At the ML-r2SCAN meta-GGA level, MoNdO4Cl (space group Pbam) shows a formation energy from the elements of -2.73 eV/atom.
According to ML-r2SCAN+rVV10, FeF2(001)/Mg2Ge(110) (remark: this method failed a lab check) has a work of separation per unit area of 1.45 J/m^2.
According to ML-r2SCAN meta-GGA, Sc3PdSn3 (space group C2/m) has a shear elastic modulus of 34.3 GPa.
According to ML-r2SCAN+rVV10, amorphous Fe68La15H17 at 1.640 g/cm³ (remark: a learned potential made the glass) has an E-modulus of 72 GPa.
At the ML-HSE06 + spin-orbit coupling level, Al0.8125Ga0.1875As0.6875P0.3125/In0.5Al0.5P on GaAs0.875Sb0.125(001) (remark: this method failed a lab check) shows a band offset CBM(In0.5Al0.5P) − CBM(Al0.8125Ga0.1875As0.6875P0.3125) of 0.07 eV.
According to ML-HSE06 hybrid DFT, a (001)-oriented surface of InZnON (space group Pca21) (from the bulk band edges) has an ionisation energy of 6.03 eV.
At the ML-r2SCAN meta-GGA level, La2Cu2Au (space group C2/m) shows a formation energy from the elements of -0.41 eV/atom.
According to an ML model of a dielectric-dependent hybrid + spin-orbit coupling, the SrHfO3/AgTaO3 interface, strained to CaTiO3 (001) (remark: this method failed a lab check) has a band offset VBM(SrHfO3) − VBM(AgTaO3) of -1.10 eV.